ML estimates for known or invented materials (not simulated directly):

crystal & method & remark & electron barrier [eV] \\
\hline
Ba$_2$Nb$_5$O$_9$ (001) (P4/mmm)/Rb$_2$Te (111) (Fm-3m) contact, lattice match 2 & ML-r²SCAN+rVV10 with HSE06 band edges & this method failed a lab check & 0.70 \\
Ta$_2$Se$_3$ (10-1) (P2$_1$/m)/ZnS (100) (F-43m) contact & ML-r²SCAN+rVV10 with HSE06 band edges & this method failed a lab check & 2.08 \\
LaPd$_3$ (110) (Pm-3m)/MgO (100) (Fm-3m) contact & ML-r²SCAN+rVV10 with HSE06 band edges & this method failed a lab check & 3.21 \\
LaNi$_2$ (111) (Fd-3m)/CaWO$_4$ (101) (I4$_1$/a) contact & ML-r²SCAN+rVV10 with HSE06 band edges & this method failed a lab check & 0.67 \\
CuS (0001) (P6$_3$/mmc)/CaF$_2$ (110) (Fm-3m) contact & ML-r²SCAN+rVV10 with HSE06 band edges & this method failed a lab check & 3.73 \\
Al (100) (Fm-3m)/Cu$_2$HgGeS$_4$ (110) (I-42m) contact & ML-r²SCAN+rVV10 with HSE06 band edges & this method failed a lab check & 0.20 \\
Ti$_5$Te$_4$ (110) (I4/m)/PbSe (100) (Fm-3m) contact & ML-r²SCAN+rVV10 with HSE06 band edges & this method failed a lab check & -0.42 \\
PrMg$_2$ (110) (Fd-3m)/PdSe (001) (P4$_2$/mbc) contact & ML-r²SCAN+rVV10 with HSE06 band edges & this method failed a lab check; 4f levels left out & 0.06 \\
Y$_5$Si$_3$ (0001) (P6$_3$/mcm)/SiO$_2$ (101) (I-42d) contact & ML-r²SCAN+rVV10 with HSE06 band edges & this method failed a lab check & 2.05 \\
WC (10-10) (P-6m2)/ZnGa$_2$O$_4$ (110) (Fd-3m) contact & ML-r²SCAN+rVV10 with HSE06 band edges & this method failed a lab check & 1.02 \\
Nb$_3$Se$_4$ (10-10) (P6$_3$/m)/BaHI (001) (P4/nmm) contact & ML-r²SCAN+rVV10 with HSE06 band edges & this method failed a lab check & 1.06 \\
YbPd (111) (Pm-3m)/HfS$_2$ (0001) (P-3m1) contact & ML-r²SCAN+rVV10 with HSE06 band edges & this method failed a lab check & 0.23 \\